Estimates, from a fitted model

ML-estimated thermal conductivity [W/(m K)]:
Ce2HfZn2Cu3W4 is 9
La4NBr3O3 is 2.0
Hf1 S5 is 5.1
Cs1 La1 Se2 (R-3m, No. 166) is 1.5
I4 Se1 is 0.62
Tb3.76Ho0.24TiSe4O4 is 1.5
As2 K1 Mg2 is 3.1
Al1 Ba2 Bi1 S5 is 0.60
Ru4 Sb12 Sm1 (Im-3, No. 204) is 2.3
Cd4 Rb2 Sb4 Sr1 is 0.8
Ge3 S10 Sr4 is 1.3
CsSbMn2Se6 is 0.72
Al1 Sb2 is 6.9
chlorine monofluoride is 1.8
Nd2P7Ru12 is 13
Ta1 V3 is 17
alpha-RbY(WO4)2 is 2.9
Ru0.8Ir0.2O2 is 32
Al2 Ba5 Sb6 is 0.9
Mg3SmBiS5.7Te0.3 is 0.9
NaFe1.67V0.33PO12S2 is 3.1
Rh3 Si2 Te6 is 3.9
Bi7 Co12 Tb2 is 3.4
Be1 Ge1 P2 is 56
As1 P1 Si1 Zn1 is 12
TaIr0.06Rh0.94O4 is 8
As1 Mg1 P1 Sn1 is 4.7
As2 O7 Se4 Yb4 is 2.1
Au1 Nb1 S2 is 10
Bi10 O1 Se14 is 0.75
Br9 Eu3 I1 Rb1 is 0.68
Cu3NbS3.89Se0.11 is 3.7